Estimates for ideal, clean interfaces

We ran estimated r2SCAN+rVV10 on a film of YPtSb(110) [F-43m] on LuTaO4(010) [P2/c] and found that its work of separation is 0.72 J/m². When P63/mmc Cd(0001) on I4/mcm Hf2Ge(101) is calculated with estimated r2SCAN+rVV10, the work of separation is 1.99 J/m². We ran estimated r2SCAN+rVV10 on Im-3m Ta(110) on I41/amd WB(001) and found that its work of separation is 5.58 J/m². We ran estimated r2SCAN+rVV10 on a film of LaMg2(110) [Fd-3m] on CrSi2(10-10) [P6_222] (remark: this method failed a lab check: work of separation) and found that its work of separation is 3.1 J/m².